Every entry in this file is a machine-learned estimate of what the listed functional would return, not a calculated or measured result. Some random noise has been added.

For the Mg2V cluster in Ge (Fd-3m) after capturing an extra Nb atom between lattice sites (remark: all defects neutral), we find the ML-HSE06 binding energy of the added interstitial to be 2.33 eV.
The ML-HSE06 result for the binding energy (neutral pair relative to its separate neutral parts, positive if bound) of Li on a host lattice site with a substitutional Se atom as its nearest neighbour in silicon is 3.04 eV.
Applied to the dopant-decorated vacancy Ga3V in Si (Fd-3m) with an extra Cu atom between lattice sites attached, ML-HSE06 gives the capture energy (drop in energy on adding one neutral interstitial to the neutral cluster) as about 2.4 eV.
At the ML-HSE06 level, the pair binding energy (energy of the isolated neutral defects minus that of the neutral pair) for an extra Cr atom between lattice sites as a nearest neighbour of a single W interstitial in SiGe, ordered as zinc blende (the real alloy is random) is about 0.67 eV.
For reference, the ML-HSE06 trapping energy (energy released when the neutral cluster binds one more neutral interstitial) for silicon containing an extra Cl atom between lattice sites attached to a vacancy whose nearest neighbours include three In is about 3.5 eV.
For a system consisting of Ge containing the As_Ge substitutional defect and the Ta interstitial as nearest neighbours, the ML-HSE06 neutral binding energy (referenced to the two isolated neutral defects, positive if pairing is favoured) is 0.4 eV.
In the case of interstitial Cr and the P_Ge substitutional defect side by side in SiGe, ordered as zinc blende (the real alloy is random), the pair binding energy (energy of the isolated neutral defects minus that of the neutral pair) from ML-HSE06 is 0.6 eV.
